# Machine-learning estimates for known or invented materials

Compound & Symmetry & Case & Functional & E_vac − EF [eV] \\
\hline
GdSc₄N₅ & I4/mmm & (001) surface & ML-DFT-r2SCAN & 3.03 \\